At the ML-r2SCAN level, Ta4Hf3Ba8O24 (P-1, #2) (at 300 kelvin) shows an isotopically pure lattice thermal conductivity of 2.8 W/(m K).